Mo2Mn6Bi2B3 in Pmmn, No. 59, (001) face by ML-RPBE -> adsorption energy of atomic nitrogen at the GGA-RPBE level 0.2 eV